Surrogate-model predictions

ML-estimated HSE06 run on wurtzite GaN, Ge at a site normally held by Ga immediately neighbouring Ca substituting for Ga finished: complex binding energy with E_F at the valence band's top = 0.23 eV
surrogate HSE06 run on 4H-SiC, Al on Si's site next to interstitial F finished: defect-pair binding energy for Al_Si(-1) + F_i(-1) → Al_Si–F_i(-2) = -0.27 eV
ML-estimated HSE06 run on β-Ga2O3, Al on Ga's site next to interstitial N finished: defect-pair binding energy for Al_Ga(0) + N_i(+2) + h⁺ → Al_Ga–N_i(+3) = 0.03 eV
surrogate HSE06 run on HfO2 in Pca21, one O atom in an interstitial position adjacent to an interstitial Co atom finished: binding energy (positive if they attract) (Fermi level at the host's own trapped hole's level) = -1 eV
ML-estimated HSE06 hybrid DFT run on silicon (Si), vanadium interstitial next to substitutional antimony finished: association energy (isolated defects minus complex) for neutral pair from neutral constituents = 0.34 eV
surrogate HSE06 run on α-Al2O3, C on O's site next to interstitial K finished: association energy for C_O(+2) + K_i(+1) → C_O–K_i(+3) = -0.07 eV
ML-predicted HSE06 run on Hf0.5Zr0.5O2 in hafnia's polar orthorhombic form, with Hf and Zr in alternate (001) planes, B on Hf's site next to Ti on Hf's site finished: binding energy (positive if they attract) (between neutral defects) = 0.33 eV